Estimates for ideal, clean interfaces

[surrogate r²SCAN+rVV10] Sb2S3 (101)/Ge (100) interface: work of separation = 1.12 J/m²